# Estimates from a network trained on simulations for materials that may not exist (not simulated directly)

When LaZn₃P₃ (P6₃/mmc) (carriers: holes) is calculated with ML-HSE06 with spin-orbit coupling where it matters, averaged at 300 K, over all directions, the mean hole mass in HSE06 is 0.45 mₑ. When V(F) migration in Rb₂NbF₇ (C2/c) (ion charge: -1, path: the easiest) is calculated with ML-HSE06 on a learned potential's paths, the migration barrier is 0.21 eV.